Surrogate-model predictions (not first-principles results).

β-Al$_{0.5}$In$_{0.25}$Ga$_{1.25}$O$_3$/β-Ga$_{1.5}$In$_{0.5}$O$_3$ heterostructure on a (010) β-Al$_{0.25}$Ga$_{1.75}$O$_3$ substrate
functional: an ML model of a dielectric-dependent hybrid + spin-orbit coupling
remark: this method failed a lab check
valence band offset ΔE$_v$ (positive if lower in the second layer): 0.04 eV

β-Al$_{0.5}$In$_{0.25}$Ga$_{1.25}$O$_3$/β-Al$_{1.5}$In$_{0.25}$Ga$_{0.25}$O$_3$ heterostructure on a (010) β-Ga$_2$O$_3$ substrate
functional: an ML model of a dielectric-dependent hybrid + spin-orbit coupling
remark: this method failed a lab check
valence band offset ΔE$_v$ (positive if lower in the second layer): 0.29 eV

KTaO$_3$/Ba$_{0.5}$Pb$_{0.5}$Sn$_{0.25}$Ti$_{0.75}$O$_3$ heterostructure on a (001) K$_{0.5}$Na$_{0.5}$Ta$_{0.75}$Nb$_{0.25}$O$_3$ substrate
functional: an ML model of a dielectric-dependent hybrid + spin-orbit coupling
remark: this method failed a lab check
valence band offset ΔE$_v$ (positive if lower in the second layer): -0.82 eV

β-Al0.75In0.25GaO3/β-Al1.5In0.5O3 on β-Ga2O3(010)
functional: an ML model of a dielectric-dependent hybrid + spin-orbit coupling
remark: this method failed a lab check
valence band offset ΔE$_v$ (positive if lower in the second layer): 0.25 eV